BiI13La6OsPtSr (I-4m2) by ML-r2SCAN+rVV10 => predicted band gap 0.6 eV
Eu2HN (Fd-3m) by ML-r2SCAN meta-GGA (remark: without LO-TO splitting) => highest zone-center phonon 797 cm-1
InNi2S3 (Cc) by ML-HSE06 hybrid DFT => predicted band gap 1.0 eV
Pm-3m HoMg(100) on P63/mmc CaIn2P2(10-10) by ML-r2SCAN+rVV10 (remark: this method failed a lab check) => work of separation 1.8 J/m²
a-SiO2/(Ge,Nb)O_x/a-HfO2 (Ge:Nb = 50:50 in the interlayer) by ML-r2SCAN meta-GGA (remark: a learned potential made the glass; this method failed a lab check; the HfO2 is largely crystalline) => threshold shift -0.15 V
Al0.9Hf0.1O1.55/1L-MoTe2 by ML-r2SCAN with hybrid band edges (remark: a learned potential made the glass; this method failed a lab check) => electron barrier 1.6 eV
Nb2NiO8Zr (P2), O vacancy by ML-r2SCAN with HSE06 band edges (remark: further charges may be stable) => transition level above valence band (+1/0) 3.6 eV
Cd6Nd2O9 (P-31m), (0001) surface by ML-r2SCAN meta-GGA (remark: 4f levels left out) => ionization potential 5.7 eV